Output of a DFT surrogate for known or invented materials (not simulated directly)

We ran ML-r2SCAN+rVV10 on the (110) surface of In3GaSb4 (P-43m) and found that its work function φ is 4.45 eV.

We ran ML-r²SCAN on the (012) face of CaO5Sc3 (Cmcm, #63) and found that its specific surface energy is 1.20 J/m^2.

We ran ML-r2SCAN+U on PbCrF6 (P-1) and found that its m_h is 3.5 m0.

We ran ML-HSE on K2VMo7S16 (P1) and found that its estimated band gap is 1.10 eV.

We ran ML-r²SCAN on scandium oxyorthosilicate (Sc2SiO5) (C2/c, #15) and found that its r2SCAN-calculated ε_inf is 3.55.

When AgMg5Ge4 (P4/mmm) is calculated with ML-r²SCAN, the free-carrier plasma frequency is 8.12 eV.

When PbHf0.25Ti0.75O3/KTaO3 on BaZr0.25Ti0.75O3(001) is calculated with an ML model of a dielectric-dependent hybrid + spin-orbit coupling (remark: this method failed a lab check), the valence-band edge of PbHf0.25Ti0.75O3 above that of KTaO3 is 0.92 eV.

We ran ML-r2SCAN+D3 on amorphous Ga12As6Se82 (remark: a learned potential made the glass) and found that its formation energy is -0.11 eV per atom.

When Ba2O6SbY (Pn-3, #201) is calculated with ML-r²SCAN, the CBM effective mass is 0.45 m0.

We ran ML-r2SCAN+rVV10 on the single-layer Bi2Te3/Td-MoTe2 interface and found that its rigid work of separation is 0.25 J/m^2.

We ran ML-r²SCAN on Ni6Sc2W (R-3m, #166) and found that its intrinsic resistivity at 300 K is 40.5 uOhm cm.

When O2ScTi2 (Immm, #71) is calculated with ML-r²SCAN, the free-carrier plasma frequency is 3.31 eV.

When Zn0.125Cd0.875Se/Zn0.6875Mg0.3125S0.5Te0.5 on InP(001) is calculated with ML-HSE06 + spin-orbit coupling (remark: this method failed a lab check), the valence-band edge of Zn0.125Cd0.875Se above that of Zn0.6875Mg0.3125S0.5Te0.5 is -0.22 eV.

We ran ML-r²SCAN on the (10-11) face of indium borate (InBO3) (R-3c, #167) (from the bulk band edges) and found that its E_vac − E_VBM is 7.59 eV.

We ran ML-r2SCAN+rVV10 on AgCaCl6GaMgSb (P-1, #2) and found that its CBM effective mass is 1.20 m0.

When the single-layer HfSe2/AuIn2(111) interface is calculated with ML-r2SCAN+rVV10, the rigid work of separation is 0.48 J/m^2.

We ran ML-r2SCAN with HSE06 band edges on an In dopant on a Ti site in titanium dioxide (TiO2) (P4_2/mnm, #136) (at the allowed chemical potentials that minimize its formation energy) (remark: further charges may be stable) and found that its formation energy with the Fermi level at midgap is 0.80 eV.

When Ga4La6Pt15Zn5 (Ima2, #46) is calculated with ML-r²SCAN, the bulk modulus is 130 GPa.

When a Rb dopant on a Ba site in BaCuSScTe2 (Cmcm, #63) is calculated with ML-HSE (remark: further charges may be stable), the (0/-1) thermodynamic transition level above the valence band edge is 0.00 eV.

We ran ML-r2SCAN+rVV10 with HSE06 band edges on Tl(0001) bonded to Sr-terminated SrHfO3(101) (orthorhombic perovskite structure) and found that its n-type Schottky barrier is 2.74 eV.

We ran ML-r2SCAN with HSE06 band edges on a Si dopant on an O site in O27Sr6Ta2Ti8 (Pmmm, #47) (remark: further charges may be stable) and found that its (0/-1) thermodynamic transition level above the valence band edge is 3.06 eV.

We ran ML-r²SCAN on Mg4Ti15Al15Zn4 (P4mm) and found that its free-carrier plasma frequency is 2.24 eV.

When a Hf2Cu/c-BN(001) Schottky contact is calculated with ML-r²SCAN, the specific interface energy γ_i is 2.35 J/m^2.

When the F vacancy in F6PbSn (Cmme, #67) is calculated with ML-DD-RSH-CAM (remark: further charges may be stable), the (0/-1) thermodynamic transition level above the valence band edge is 5.86 eV.

When Al0.75Ga0.25As0.375P0.4375Sb0.1875/Al0.25Ga0.75As on AlP(001) is calculated with ML-HSE06 + spin-orbit coupling (remark: this method failed a lab check), the conduction-band edge of Al0.25Ga0.75As above that of Al0.75Ga0.25As0.375P0.4375Sb0.1875 is 0.42 eV.

When NiAl(110) bonded to TiO2-terminated SrTiO3(001) (cubic perovskite structure) is calculated with ML-r2SCAN+rVV10 with HSE06 band edges, the n-type Schottky barrier is 0.16 eV.

We ran ML-r²SCAN on the Ta impurity in Al at T = 500 K and found that its Gibbs energy of GB segregation is -0.32 eV.

We ran ML-r2SCAN and HSE06 on BCaK6Mo2O14Ru (P-6m2, #187) and found that its static k value is 9.9.

When non-crystalline Ti-Cu-W (26 at.% Cu and 6 at.% W, balance Ti) is calculated with ML-r²SCAN (remark: a learned potential made the glass), the mass density is 6.37 g/cm^3.

We ran ML-r2SCAN with HSE06 band edges on the Na interstitial in barium magnesium fluoride (BaMgF4) (Cmc2_1, #36) (at the allowed chemical potentials that minimize its formation energy) (remark: further charges may be stable) and found that its formation energy with the Fermi level at midgap is -1.39 eV.

We ran ML-r2SCAN+rVV10 on amorphous P54C20Ir18Ba8 at 2.266 g/cm³ (remark: a learned potential made the glass) and found that its E is 102 GPa.

We ran ML-r²SCAN on AlAuW2 (I4/mmm, #139) and found that its shear modulus G is 90 GPa.